Estimated by a model fitted to DFT

- CuSe₂(010)/monoclinic MoO₂(100) junction: ML-r2SCAN+rVV10 work per unit area to separate the interface into two free surfaces 1.06 J/m2